Surrogate-model predictions

Compound; Theory; Remark; Ideal work of separation [J m-2]
Pm-3m PaIr3(110) on P63/mmc Cd(10-11); surrogate r²SCAN+rVV10; -; 3.2
I4/mmm TiAl3(101) on top of Fm-3m Li3Sb(100); surrogate r²SCAN+rVV10; this method failed a lab check: work of separation; 1.5
P213 RhSi(100) on top of Imm2 SrSi6N8(100); surrogate r²SCAN+rVV10; this method failed a lab check: work of separation; 2.6
I4/mcm V5Si3(100) on top of Fm-3m CaO(100); surrogate r²SCAN+rVV10; this method failed a lab check: work of separation; 2.5
Pm-3m SrHg(100) on top of Pm-3m TlCl(100); surrogate r²SCAN+rVV10; this method failed a lab check: work of separation; 0.6
Hf(0001) on TiC(110); surrogate r²SCAN+rVV10; this method has passed no lab check, and failed one on pairs that react; 4.9
F-43m NbFeSb(110) on I4/mmm Tb2O2Te(103); surrogate r²SCAN+rVV10; -; 1.4
Fm-3m Pd(110) on C2/m CuAl(10-1); surrogate r²SCAN+rVV10; -; 4.9
P63/mmc NiSb(0001) on top of P63/mmc Hf3Al3C5(0001); surrogate r²SCAN+rVV10; -; 3.6
P63/mmc Ti2InN(0001) on top of R-3m MgB9N(0001); surrogate r²SCAN+rVV10; this method failed a lab check: work of separation; 3.8
Pnma Ni2Si(100) on Pna21 MgSiN2(010); surrogate r²SCAN+rVV10; this method failed a lab check: work of separation; 2.4
Im-3m Cs(100) on I4/mmm Pa(110); surrogate r²SCAN+rVV10; -; 0.7
F-43m SiC(110) on top of Fd-3m La2Zr2O7(110); surrogate r²SCAN+rVV10; -; 1.3
I4/mcm Hf2Si(001) on top of Fd-3m LiGa(100); surrogate r²SCAN+rVV10; -; 2.9
Pm-3m Ni3Ge(111) on top of C2/m In2Ge2O7(010); surrogate r²SCAN+rVV10; this method failed a lab check: work of separation; 1.5
P-3m1 Ta2C(01-11) on top of P63/mmc Er(0001); surrogate r²SCAN+rVV10; -; 3.2
Fd-3m LaPt2(110) on Fm-3m TaN(100); surrogate r²SCAN+rVV10; -; 2.2
P-62m Pd2Si(10-10) on top of P-3m1 Ta2C(10-10); surrogate r²SCAN+rVV10; -; 4.7
P42/mnm RuO2(100) on top of Pm-3m MgAg(111); surrogate r²SCAN+rVV10; -; 2.5
P4/nmm PbClF(001) on top of P21/m TiS3(001); surrogate r²SCAN+rVV10; -; 0.2
Fm-3m Co(111) on top of R-3m Sr3V2O8(0001); surrogate r²SCAN+rVV10; this method failed a lab check: work of separation; 0.6
P63/mmc Re(0001) on top of I4/mmm TiAl3(001); surrogate r²SCAN+rVV10; -; 4.6
P-3m1 Sc2C(0001) on F-43m ZnSe(110); surrogate r²SCAN+rVV10; this method failed a lab check: work of separation; 2.1
I4/mcm CuAl2(211) on top of P63/mmc Cr2AlC(0001); surrogate r²SCAN+rVV10; -; 4.5
Ccce AuSn4(010) on R-3m HgIn(11-20); surrogate r²SCAN+rVV10; -; 1
Bi(0001) on CaWO4(112); surrogate r²SCAN+rVV10; this method failed a lab check: a work of adhesion's change between two substrates; 0.4
P4/mbm Mo3B2(100) on top of I-42d CdSnAs2(100); surrogate r²SCAN+rVV10; this method failed a lab check: work of separation; 2.2
Pm-3m VTc(110) on P-1 Ca2V2O7(001); surrogate r²SCAN+rVV10; this method failed a lab check: work of separation; 1.9
Pm-3m MgPd(111) on top of Cmc21 ZrGeTe4(010); surrogate r²SCAN+rVV10; this method failed a lab check: work of separation; 1.2
P63/mmc NiSb(0001) on top of Fm-3m Pb(100); surrogate r²SCAN+rVV10; -; 2.2
P-6m2 MoP(0001) on top of Pm-3m ScPt3(110); surrogate r²SCAN+rVV10; -; 4.9
Pm-3m Sc3InN(111) on top of Fm-3m RbCl(100); surrogate r²SCAN+rVV10; this method failed a lab check: work of separation; 0.7